Output of a DFT surrogate for real and hypothetical materials (not calculations):

With ML-DFT-r2SCAN, we obtain for CsGeBi (space group C2221) (temperature: 300) an isotopically pure average lattice thermal conductivity at 300 K (r2SCAN, BTE) of 0.245 W m-1 K-1.